Rough figures, taken from calculations and perturbed at random.

With approximate dielectric-dependent hybrid + spin-orbit coupling, the electron barrier from the first layer into the second for the junction between β-(In0.25Ga0.75)2O3 and β-Al0.5In0.5GaO3 grown on β-Al0.5In0.5GaO3(010) is about 0.3 eV.
In the case of Mn_i diffusion in ordered zinc-blende In0.5Ga0.5As (+2 charge state, unpaired electrons: 5), the upper bound on the migration barrier (in all three dimensions) from approximate DFT (r2SCAN) is about 0.99 eV.
[approximate r2SCAN (VASP, on a learned potential's structure, coarse mesh)] The segregation energy per defect for a Σ5(310) grain boundary in W with H in hole 1, in a 2-fold cell is -0.54 eV.
The segregation energy (from the interior of Si) for Se_Ge or Se_Si at the Si0.5Ge0.5/Si(111) interface (at a coverage of 1.95 × 10¹⁴ atoms cm⁻²) (remark: the alloy is an ordered stand-in), according to approximate DFT (r2SCAN), is about -0.04 eV.
The entry for sample 3 of the Si0.5Ge0.5/amorphous Ni0.50(Si,Ge)0.50 junction with P in place of Si at site 1 of plane 4 (coordination shell: 4 Si) records the approximate r2SCAN (Ansatz, unrelaxed, k points: 2) shift of the electron barrier as about -0.56 eV.
As for a fluorine–selenium defect pair (F_i–Se_Si) in c-silicon, the binding energy (positive if they attract) (Fermi level at the conduction band's bottom) with approximate hybrid DFT (HSE06) comes out at about 1.15 eV.
For F_i at the Si0.5Ge0.5/Si(111) heterointerface (at a coverage of 1.95 × 10¹⁴ atoms cm⁻²) (remark: the alloy is an ordered stand-in), the segregation energy (from the interior of Si) expected from approximate hybrid DFT (HSE06) is -0.1 eV.
As for phosphorus incorporated interstitially in an amorphous Ti0.50Si0.50 film contacting Si (site 2 of sample 23, with 3 titanium and 5 silicon neighbors), the segregation energy from the bulk with approximate r2SCAN (VASP, unrelaxed, k points: 4) comes out at 2.4 eV.
In approximate r2SCAN+rVV10 with HSE06 band edges, the valence offset (film less substrate) associated with the cubic Ca3BiN(100)/orthorhombic GeAsSe(001) heterojunction is about 1.43 eV.
Density functional theory with approximate PBE0 puts the binding energy (positive if they attract) (H_i(+1) + H_i(+1) → H_i–H_i(+2)) for a hydrogen–hydrogen defect pair (H_i–H_i) in cassiterite (tin dioxide) at about -0.2 eV.
If approximate hybrid DFT (HSE06) is used for an yttrium–niobium defect pair (Y_Ti–Nb_Ti) in anatase titanium dioxide (I4_1/amd, #141) (remark: the host may rearrange around Nb_Ti–Y_Ti(+2)), the resulting transition level above valence band (+2/+1) is 0.80 eV.
System: As in place of Ge or Si at the interface of Si0.5Ge0.5 on Si(001) (1.69×10¹⁴ per cm²) (remark: the alloy is an ordered stand-in); functional: approximate DFT (r2SCAN); energy relative to the main interface site (in place of Si, in the interior of Si): about -0.04 eV.
For Ag_i diffusion in zinc-blende indium phosphide (+1 charge state), the migration barrier (in all three dimensions) at the approximate DFT (r2SCAN) level of theory is about 0.54 eV.
The approximate r2SCAN+rVV10 with HSE06 band edges functional places the valence offset (film less substrate) for the cubic Li2Te(111)/monoclinic In6S7(001) heterojunction at 0.16 eV.
Within the approximate DFT (r2SCAN) approximation, the migration barrier (in all three dimensions) for Ca_i diffusion in ordered zinc-blende Si0.5Ge0.5 (+2 charge state) takes the value 1.72 eV.
